crystal & symmetry & method & reflectance below the gap \\
\hline
MgMnO$_6$Y$_2$ & #14 & ML-r²SCAN & 0.14 \\